Task: estimate the ML-r2SCAN+U+rVV10 result for monoclinic Cr4NbO8(20-1) surface (Cm, No. 8).
Answer: specific surface energy 1.38 J/m²

Task: estimate the ML-DFT-r2SCAN result for orthorhombic Pt3Al2GePb3(121) surface (Pcca, No. 54).
Answer: specific surface energy 0.73 J/m²

Task: estimate the ML-DFT-r2SCAN result for spinel MgIn2Se4(100) surface.
Answer: specific surface energy 0.40 J/m²

Task: estimate the ML-DFT-r2SCAN result for tetragonal Ba2MgSeO6(210) surface (P-42m, No. 111).
Answer: specific surface energy 0.94 J/m²